The numbers that follow are not calculations or measurements: all are machine-learned estimates of what the specified method would give. Some random noise has been added.

The value we adopt for the estimated HSE06 neutral binding energy (referenced to the two isolated neutral defects, positive if pairing is favoured) of the first-neighbour pair formed by an interstitial Co atom and interstitial Fe in zinc-blende ZnTe is 2.0 eV.
This section concerns the Br-on-O substitution directly beside an empty Ge lattice site in quartz-type GeO2, whose pair binding energy (energy of the isolated neutral defects minus that of the neutral pair) in estimated HSE06 is 6.05 eV.
For a system consisting of S on the O sublattice immediately neighbouring the Zr-on-Si substitution in SiO2 (P3221) (remark: all defects neutral), the estimated HSE06 binding energy is about 0.0 eV.
Note that the estimated HSE06 pair dissociation energy (energy needed to split the neutral pair into isolated neutral defects) for a pair of adjacent defects in rutile SnO2 comprising the Bi-on-O substitution and Mn at an interstitial site is 0.39 eV.
The neutral-pair binding energy (positive when the pair is more stable than its separate neutral parts) obtained with estimated HSE06 for a single Ag atom replacing Ge in the first coordination shell of a vacancy on the O sublattice in GeO2 (P3121) is about 3.80 eV.
Estimated neutral-state binding energy for Au on the Si sublattice next to one S atom in place of a host O atom in SiO2 (P3221) (estimated HSE06): 2.50 eV.
Based on estimated HSE06, the association energy (energy released on pairing, with all species neutral) for the 1NN complex of the Ru-on-Si substitution with an empty Si lattice site in 3C-SiC is estimated at 1.2 eV.
Modelling Ga on the Mo sublattice and an added Zn atom on top of the layer on neighbouring sites in monolayer MoSe2 with estimated HSE06, one finds that the binding energy (neutral pair relative to its separate neutral parts, positive if bound) is 1.9 eV.
Property: complex binding energy (sum of the two neutral formation energies minus that of the neutral pair); system: the W interstitial and H on the C sublattice side by side in C; estimated HSE06 value: 10.1 eV.
